Approximate values: calculated results with some random noise added.

We report the approximate r2SCAN meta-GGA free energy of segregation to grain boundaries for the Pd(Ge) alloy at 650 K as -1.12 eV.
The entry for Tc in Au at 500 K records the approximate r2SCAN meta-GGA free energy of segregation to grain boundaries as about -0.18 eV.
The approximate r2SCAN meta-GGA prediction for the free energy of segregation to grain boundaries of the Co(As) alloy at 900 K is -0.46 eV.
The entry for Mo in Ir at 600 K records the approximate r2SCAN meta-GGA free energy of segregation to grain boundaries as -0.1 eV.
Approximate r2SCAN meta-GGA | Tc in hcp Co at 400 K | free energy of segregation to grain boundaries | about 0.1 eV
